Q: What does ML-DFT-r2SCAN give for the Sc$_3$Ir/a-ZrO$_2$ interface (remark: a learned potential made the glass; this method failed a lab check)?
A: The EWF is 3.58 eV.

Q: What does ML-HSE06 with spin–orbit coupling give for In0.1875Ga0.8125As0.3125Sb0.6875/In0.3125Al0.6875As0.25Sb0.75 on GaSb(001) (remark: this method failed a lab check)?
A: The conduction band offset E$_c$(second layer) − E$_c$(first layer) is 0.76 eV.

Task: estimate the ML-r2SCAN with HSE06's shift result for melt-quenched amorphous La$_{0.63}$Hf$_{0.27}$Ta$_{0.1}$O$_{1.735}$ (remark: a learned potential made the glass; this method failed a lab check).
Answer: predicted optical band gap E$_g$ from the Tauc plot 5.17 eV

Task: estimate the ML-DFT-r2SCAN result for Th3P4-type Nd$_3$Se$_4$.
Answer: ω$_p$ 2.47 eV